Within ML-r²SCAN+rVV10, CsYSnTe₃ in P2₁/m is found to have an estimated VBM–CBM gap of 1.1 eV.
Within ML-r²SCAN+rVV10 with HSE06 band edges, the interface between Na(110) and lithium metasilicate-type Li₂SiO₃(100) is found to have an n-type SBH of 1.7 eV.
Ce₄SbTe₃ in Cmmm was studied in ML-r²SCAN+rVV10, where its formation energy per atom equals -1.6 eV per atom.
The (110) surface of ScGa7In24N32 in Cm was studied in ML-r²SCAN, where its γ_surf equals 1.5 J m⁻².
The point defect Tl_Zn in Sr₂ZnO₃ in Pnma was studied in ML-r²SCAN with HSE06 band edges (remark: further charges may be stable), where its charge-state transition level (-/0) referenced to the VBM equals 3.3 eV.
SrTiN₂(001) (P4/nmm) on top of MgSe(100) (Fm3̄m) was studied in ML-r²SCAN+rVV10 with HSE06 band edges, where its valence band offset ΔEv (positive if lower in MgSe) equals -0.1 eV.
Within an ML model of the study of adsorption in HSE06+D4 (starting from r²SCAN's structures), ordered AgGa₀.₅Al₀.₅Se₂ (110) in I4̄ is found to have a ΔE_ads of H (HSE06-D4) of 0.4 eV.
The (0001) surface of Ra2Ni in P-3m1 was studied in ML-r²SCAN+rVV10, where its WF equals 2.6 eV.